Approximate values from a learned model (not first-principles results).

[ML-HSE06] monoclinic Cu2 Na2 Np1 S4 (C2/m): predicted band gap = 1.49 eV
[ML-r²SCAN+rVV10 with HSE06 band edges] rhombohedral potassium lutetium sulfide (10-11)/stannite-type Cu2CdSnTe4(001) heterojunction: valence offset (film less substrate) = -1.50 eV
[ML-r2SCAN] orthorhombic Co7 Mo3 (Amm2): shear modulus = 104 GPa
[ML-r²SCAN+rVV10] Al4SiTeSe3 (P1), at 300 K: isotopically pure lattice thermal conductivity = 11.3 W/(m K)
[ML-r2SCAN] tetragonal Ge2 In1 Y5 (I4/mcm): shear modulus = 39.6 GPa
[ML-r2SCAN] tetragonal Cr2 W3(100) (P4/mmm): work function = 4.07 eV
[ML-r2SCAN] cubic V2 Y1(100) (Fd-3m): work function = 3.16 eV
[ML-HSE06] triclinic Cu1 Ga15 O48 Y16 (P-1): predicted band gap = 2.48 eV
[ML-r2SCAN] melt-quenched amorphous Zr0.75Nb0.25O2.125 (remark: a learned potential made the glass): static dielectric constant = 24.2
[ML-r²SCAN+rVV10 with HSE06 band edges] fcc copper(111)/cubic gallium antimonide (110) interface (remark: this method failed a lab check): electron barrier = 0.39 eV
[ML-HSE06] Pr6Si4O17 (Ibam) (remark: 4f levels left out): predicted band gap = 6.02 eV
[an ML model of a dielectric-dependent hybrid + spin-orbit coupling] Na0.5K0.5TaO3/CaGe0.25Sn0.75O3 heterostructure, strained to LaSc0.75In0.25O3 (001) (remark: this method failed a lab check): electron barrier from the first layer into the second = 0.02 eV
[ML-r²SCAN+rVV10] monoclinic S6 Sb1 Tl3 (Cm): predicted band gap = 0.92 eV
[ML-r²SCAN+rVV10] P4/mbm Hf3Ge2(110) on Fm-3m Cu(111), fit 2 (remark: this method failed a lab check): work of separation = 3.58 J/m²
[ML-r2SCAN] orthorhombic Hf2 Ni2 O1 Ti2(131) (Cmmm): work function = 3.79 eV
[ML-HSE06 + spin-orbit coupling] InP0.75As0.25/Ga0.75Al0.25Sb heterostructure, strained to InAs (001) (remark: this method failed a lab check): electron barrier from the first layer into the second = 0.78 eV
[ML-r²SCAN+rVV10] melt-quenched amorphous P0.06Se0.94 (remark: a learned potential made the glass): density = 4.08 g/cm³
[ML-r²SCAN+rVV10 with HSE06 band edges] hexagonal niobium nitride (10-11)/hexagonal zinc sulfide (10-10) [4H polytype] interface, coincidence cell 4 (remark: this method failed a lab check): electron barrier = 1.04 eV
[ML-r²SCAN+rVV10 with HSE06 band edges] rhombohedral chromium(III) chloride (0001)/rhombohedral Y6WO12(01-12) heterojunction, coincidence cell 2: valence offset (film less substrate) = -2.01 eV
[ML-r2SCAN] orthorhombic B2 Ca1 O8 Si2 (Pnma), at a temperature of 300 K: isotopically pure lattice thermal conductivity = 6.6 W/(m K)
[ML-r²SCAN+rVV10 with HSE06 band edges] F-43m AlSb(110) on Pbcn BiVO4(010): valence offset (film less substrate) = 2.98 eV
[ML-r²SCAN+rVV10] rhombohedral F24 In8 Os1 Pt1(11-20) (R3m): surface energy = 0.52 J/m2
[ML-r2SCAN] Ce4C3N (Pm-3m) (remark: without LO-TO splitting): highest zone-center phonon frequency = 388 cm-1
[an ML model of the study of adsorption in HSE06+D4 (starting from r²SCAN's structures)] hexagonal Ge1 Hf3 N2(10-10) (P63/mmc): adsorption energy of OH by HSE06+D4 = -1.81 eV